ML-r2SCAN meta-GGA gives ZrCuRu4Al2 (P4/mmm) a maximum local magnetic moment of 0.4 μ_B.
ML-r2SCAN meta-GGA gives Tm7Mn7Sn13Ge (P1) (remark: 4f moments left out) a maximum local magnetic moment of 4 μ_B.
ML-r²SCAN+rVV10 gives CuNiFeS4 (C2/m, #12) a maximum local magnetic moment of 2.4 μ_B.
ML-r²SCAN+U gives Y2Ni2O5 (P2_1/m, #11) a maximum local magnetic moment of 1.7 μ_B.